# Estimates from a network trained on simulations for materials that may not exist (not simulated directly)

When LiGaMo2O8 in P-1, #2 (at T = 300 K) is calculated with ML-r²SCAN+U, the lattice contribution to thermal conductivity in the isotopically pure limit is 1.4 W m⁻¹ K⁻¹.

We ran ML-r²SCAN+rVV10 on the NbSe2/monolayer WSSe (S side down) contact and found that its unrelaxed work of separation W_sep is 0.3 J m-2.

We ran ML-DFT-r2SCAN on Sc6Ti7Nb9Si3N24 in Pm-3m, #221 and found that its intraband plasma frequency is 4.7 eV.

We ran ML-DFT-r2SCAN on Ti4Sn(PO4)6 in R-3, #148 and found that its mh* is 11 m₀.